Machine-learning estimates, not calculations

ML-r2SCAN+rVV10 gives Fm-3m sodium iodide (110) grown on R3c bismuth ferrite (11-20) a work of separation per unit area of 0.62 J m⁻².
ML-r2SCAN+rVV10 predicts that P4/mbm Mo3B2 (110) grown on Pm-3m thorium monotelluride (110) has a work of separation per unit area of 3.23 J m⁻².
ML-r2SCAN+rVV10 gives P6422 tantalum disilicide (0001) grown on P-3m1 SrMg2Sb2 (0001) (remark: this method failed a lab check: work of separation) a work of separation per unit area of 1.77 J m⁻².
ML-r2SCAN+rVV10 predicts that Pm-3m TmIn3 (110) grown on C2/m Pt3Si (10-1) has a work of separation per unit area of 3.15 J m⁻².
ML-r2SCAN+rVV10 predicts that Ccce AuSn4 (010) grown on R32 trinickel diselenide (10-11) has a work of separation per unit area of 0.79 J m⁻².
ML-r2SCAN+rVV10 predicts that Pnma platinum silicide (011) grown on Fd-3m LaRu2 (100) has a work of separation per unit area of 3.41 J m⁻².
ML-r2SCAN+rVV10 predicts that Pm-3m HoRh(110) on P42/mnm RuO2(110) has a work of separation per unit area of 3.89 J m⁻².
ML-r2SCAN+rVV10 gives Fd-3m LaRu2 (100) grown on P63/mmc terbium (10-10) a work of separation per unit area of 3.62 J m⁻².
ML-r2SCAN+rVV10 gives Pm-3m FeCo(110) on Pnma BaH2(100) (remark: this method failed a lab check: work of separation) a work of separation per unit area of 1.65 J m⁻².
ML-r2SCAN+rVV10 predicts that Im-3m tantalum (110) grown on F-43m gallium arsenide (111)A (remark: this method failed a lab check: work of separation) has a work of separation per unit area of 2.63 J m⁻².
ML-r2SCAN+rVV10 predicts that Cmcm zirconium disilicide (021) grown on Pm-3m TbZn (110) has a work of separation per unit area of 2.46 J m⁻².
ML-r2SCAN+rVV10 predicts that P-6m2 tantalum nitride (11-20) grown on R-3m RbTmO2 (10-14) (remark: this method failed a lab check: work of separation) has a work of separation per unit area of 1.77 J m⁻².
ML-r2SCAN+rVV10 gives Pa-3 MgSe2 (100) grown on P4/nmm strontium hydride chloride (001) a work of separation per unit area of 0.22 J m⁻².
ML-r2SCAN+rVV10 predicts that Pm-3m ruthenium aluminide (110) grown on R-3m strontium cyanamide (11-20) (remark: this method failed a lab check: work of separation) has a work of separation per unit area of 0.87 J m⁻².
ML-r2SCAN+rVV10 gives Imm2 Cu2SnTe3 (010) grown on Pca21 zirconia (110) (remark: this method failed a lab check: work of separation) a work of separation per unit area of 0.5 J m⁻².
ML-r2SCAN+rVV10 predicts that Pnma strontium zinc oxide (100) grown on P-3m1 titanium disulfide (0001) has a work of separation per unit area of 0.42 J m⁻².